ML-r2SCAN predicts that Tc-doped Ni at 750 K has a free energy of segregation to grain boundaries of -0.22 eV.
ML-r2SCAN gives In in Au at 600 K a free energy of segregation to grain boundaries of -0.25 eV.
ML-r2SCAN predicts that I in Mo at 800 K has a free energy of segregation to grain boundaries of -1.70 eV.
ML-r2SCAN gives Ca in Rh at 600 K a free energy of segregation to grain boundaries of -1.22 eV.
ML-r2SCAN gives Li-doped Au at 600 K a free energy of segregation to grain boundaries of -0.08 eV.
ML-r2SCAN predicts that Hf-doped Co at 900 K has a free energy of segregation to grain boundaries of -0.75 eV.
ML-r2SCAN predicts that Pd-doped W at 850 K has a free energy of segregation to grain boundaries of -1.47 eV.
ML-r2SCAN predicts that Rh-doped Pd at 750 K has a free energy of segregation to grain boundaries of -0.11 eV.
ML-r2SCAN predicts that Br-doped Ag at 600 K has a free energy of segregation to grain boundaries of -0.53 eV.
ML-r2SCAN gives Te-doped Ta at 900 K a free energy of segregation to grain boundaries of -0.92 eV.
ML-r2SCAN gives Pd-doped Ti at 800 K a free energy of segregation to grain boundaries of -0.32 eV.
ML-r2SCAN gives Zn-doped Ag at 800 K a free energy of segregation to grain boundaries of -0.14 eV.
ML-r2SCAN gives Sn-doped Au at 550 K a free energy of segregation to grain boundaries of -0.34 eV.
ML-r2SCAN gives Hg in Ta at 900 K a free energy of segregation to grain boundaries of -0.48 eV.
ML-r2SCAN predicts that Pd in Al at 550 K has a free energy of segregation to grain boundaries of -0.38 eV.
ML-r2SCAN predicts that Mn-doped Au at 700 K has a free energy of segregation to grain boundaries of -0.05 eV.